Machine-learning estimates for materials that may not exist (not simulated directly):

With ML-r²SCAN, we obtain for the (0001) face of VWReB6 (R-3m) a work function φ of 4.74 eV.

With ML-r2SCAN+rVV10, we obtain for F-43m ZnS(110) on R3m CsGeI3(11-20) (remark: this method failed a lab check) a work per unit area to separate the interface into two free surfaces of 0.22 J m⁻².

Calculations on amorphous Ge19Si9Te40Sb32 with an ML model of a learned potential yield a mass density of 5.42 g/cc.

Calculations on the (121) surface of GaB4 (Pnma) with ML-r²SCAN yield an E_vac − E_VBM of 4.71 eV.

With ML-r²SCAN, we obtain for the (010) face of La8Mg3 (C2/m) a γ_surf of 0.79 J m⁻².

Calculations on LaHfTaIr2 (I-4m2) with ML-r²SCAN yield a G-modulus of 48.2 GPa.

Calculations on Ce7ZrSi16Ir7Rh (F-43m) with ML-r²SCAN yield an estimated energy gap of 0.00 eV.

With ML-r2SCAN+rVV10, we obtain for P63/mmc Er(0001) on Pm-3m CsCl(110) (remark: this method failed a lab check) a work per unit area to separate the interface into two free surfaces of 0.51 J m⁻².